Estimates, from a fitted model

Each compound, then its ML-estimated volume per atom [Å³]
Ba-In compound BaIn₅: 29.3
Mg2SiH2O5: 9.93
CCsHN₂: 17.59
NaNb(PSe4)2: 26.4
Ce₁₂C₆I₁₇: 33.2
KFeH₄Cl₃O₂: 15.22
MnH₄C₅N₂S₅: 15.61
Si₂H₂SN₃F₅: 13.31
BaCu₂Si₂H₆O₁₀: 10.37
Na₂SbSeO₄F₃: 14.09
SiH₄ (silane): 13.79
K₂La₃Zn₃N₅O₉: 14.82
Dy3Sn0.9Sb0.1C: 23.0
Li5Co16Rh10: 12.46
O₁₆H₂₂Cl₄F₂N₂Pb: 10.70
K₂Fe₂H₇C₂NO₁₃: 11.26